MgHgHf4 (space group I4/mcm)
functional: ML-DFT (r2SCAN)
cohesive energy with spin-orbit coupling: 4.4 eV/atom

NpMoCO6 (space group No. 5)
functional: ML-DFT (r2SCAN)
density: 6.4 g/cm³

Ti3GaIr2 (space group No. 123)
functional: ML-DFT (r2SCAN)
reflectance (450 nm): 52 %

Ca2MgHg6Te3N6 (space group No. 194)
functional: ML-HSE06 + SOC
electron density of states mass: 0.5 m_e